Surrogate-model predictions for materials that may not exist:

(2 2 1) cubic Ga<sub>3</sub>Sc surface (space group Pm-3m)
functional: ML-DFT (PBEsol)
workfunction: 4.09 eV

orthorhombic ordered Ga<sub>0.5</sub>Al<sub>1.5</sub>O<sub>3</sub> (space group Pna2<sub>1</sub>), interstitial In
functional: an ML model of the study of a defect (r²SCAN, against HSE06's band edges)
remark: further charges may be stable
defect formation energy at mid-gap under the most favorable growth conditions: 5.39 eV

rhombohedral Cu<sub>5</sub>Fe<sub>3</sub>Si<sub>5</sub>Te<sub>2</sub>O<sub>20</sub> (space group R3c)
functional: ML-r2SCAN meta-GGA
bulk elastic modulus: 104 GPa

film of NiB(010) on ZrPtGe(001)
functional: ML-r²SCAN+rVV10
remark: this method failed a lab check
work of separation W<sub>sep</sub>: 2.99 J/m^2

film of Li<sub>2</sub>Te(110) on rhombohedral Ga<sub>2</sub>O<sub>3</sub>(0001)
functional: ML-r²SCAN+rVV10
remark: this method failed a lab check
work of separation W<sub>sep</sub>: 1.15 J/m^2

InP–Cd<sub>0.4375</sub>Mg<sub>0.5625</sub>S<sub>0.4375</sub>Se<sub>0.5625</sub> heterointerface, coherently strained to (001)-oriented InP
functional: ML-HSE06 with spin–orbit coupling
remark: this method failed a lab check
valence band discontinuity ΔE<sub>v</sub> (positive if higher in InP): 1.03 eV

monoclinic calcium metavanadate (space group C2/m), vanadium interstitial, under the most favorable growth conditions for the defect
functional: ML-r²SCAN with HSE06 band edges
remark: further charges may be stable
defect formation enthalpy with the Fermi energy at midgap: 1.32 eV

HfSiO<sub>4</sub> covered by NiPb, with 2 interfacial O atoms per nm²
functional: ML-r2SCAN meta-GGA
remark: a learned potential made the glass; this method failed a lab check
WF_eff: 4.70 eV

P42/mnm RuO2(101) on Pnma LaGaO3(001)
functional: ML-r²SCAN+rVV10 with HSE06 band edges
remark: this method failed a lab check
n-type SBH: 2.75 eV

film of ZrOS(110) on Cu(111), lattice match 3
functional: ML-r²SCAN+rVV10
remark: this method failed a lab check
work of separation W<sub>sep</sub>: 1.40 J/m^2

film of Mo<sub>2</sub>GaC(0001) on Ca<sub>3</sub>SiO(110)
functional: ML-r²SCAN+rVV10
remark: this method failed a lab check
work of separation W<sub>sep</sub>: 2.26 J/m^2

film of ScSe(100) on MgCl<sub>2</sub>(0001)
functional: ML-r²SCAN+rVV10
remark: this method failed a lab check
work of separation W<sub>sep</sub>: 0.22 J/m^2

C6H8NaN5Bi2 (space group C2/c)
functional: ML-r²SCAN+rVV10
remark: without LO-TO splitting
maximum zone-center phonon frequency (no LO-TO splitting): 3463 cm^-1

(1 0 0) monoclinic Ga<sub>2</sub>BiO<sub>3</sub>F<sub>3</sub> surface (space group P2<sub>1</sub>/c)
functional: ML-r²SCAN+rVV10
E<sub>vac</sub> − E<sub>VBM</sub>: 7.40 eV

Ga(010) in contact with CuAl2-structured Ta<sub>2</sub>Si(101)
functional: ML-r²SCAN+rVV10
remark: this method failed a lab check
work of separation W<sub>sep</sub>: 3.07 J/m^2

amorphous Al<sub>0.48</sub>Ta<sub>0.42</sub>Si<sub>0.1</sub>O<sub>1.97</sub>
functional: ML-HSE06 hybrid DFT
remark: a learned potential made the glass
predicted E<sub>g</sub> including tail states: 4.90 eV